Estimates, from a fitted model

Columns: ML-estimated band gap [eV]; ML-estimated high-frequency relative permittivity; ML-estimated Debye temperature [K]; ML-estimated thermal conductivity [W/(m K)]; ML-estimated melting point [K]
In2Te2.4Se0.6: 1.07 7.8 158 0.88 1000
strontium lutetium nickel oxide (SrLu2NiO5): 2.44 4.22 366 2.61 2300
monoclinic Cs2CdGe3O8 [P21/c, monoclinic]: 4.31 2.85 279 1.52 1300
monoclinic Tl2TeI5.64Br0.36 [P21/c, monoclinic]: 1.46 6.9 105 0.361 650
BaPd3O4: 0.41 9.5 352 5.3 1700
Yb-Mg-Zn-Bi compound YbMg1.5Zn0.5Bi2: 0.16 13.9 181 1.87 1100
Cs2ZrI0.33Cl5.67: 4.04 2.95 151 0.57 1000
Cs2HgS2: 3.31 3.75 118 0.63 890
Sr3GeSb2Se6.72O1.28: 1.45 7.7 201 0.53 1100
KSi3P3: 2.02 7.5 350 6.0 1200
Ca0.99Ba0.01ZrO3 [P4mm]: 5.71 4.12 599 3.96 2700
Cu1.82Ag0.03Zn1.1SnS4.1: 1.47 7.4 306 3.47 1200
cobalt aluminum oxide (Co0.82Al2.18O4): 3.99 3.21 804 9.1 2200
C3H2O3In0.08N0.92F4: 3.57 2.18 237 1.43 320
TaLiW2O7: 1.12 5.9 434 3.75 1700
K0.11H0.15Mn0.25Ni0.75O2.05: 0.89 6.3 424 4.16 1300
cubic Cu3N0.8P0.2O0.396 [Pm-3m, cubic]: 1.61 8.5 276 2.61 1300
monoclinic cesium neodymium selenide (Cs5NdSe4) [P21/m, monoclinic]: 3.01 3.86 122 0.57 1200
Sn2SbS1.74Se0.26I3: 1.58 8.6 146 0.494 680
Mo0.96Ta0.04Se2: 1.45 13.5 251 24.3 1500
cubic copper molybdenum selenide (Cu1.4Mo0.4Se) [Fm-3m, cubic]: 0.85 11.7 232 2.18 1200
Zn0.8Hg0.2S: 2.49 5.6 281 2.18 1600
Al0.28In0.04B0.68N0.97P0.03: 4.75 4.31 992 13.8 1800
Mg3ZnTe4: 2.96 5.4 203 4.18 1400
potassium aluminum copper selenide (K2Al3CuSe6): 2.58 4.45 216 0.82 1100
indium cobalt oxide (In0.4Co1.6O3): 1.38 6.5 487 7.0 1700
Ba4InAg0.9Cu0.1Se6: 2.20 5.8 198 0.60 1400
barium calcium zinc phosphide (BaCaZnP2): 1.44 8.5 311 1.76 1600
potassium zinc manganese selenide (K2Zn2.91Mn0.09Se4): 2.77 4.90 206 1.27 1200
Mg3Ge8B50: 2.31 8.0 904 15.8 1900
Sr2V0.97P0.03O4: 0.28 4.91 481 2.42 2000
rubidium magnesium phosphide (Rb2Mg5P4): 2.07 5.9 355 3.24 1500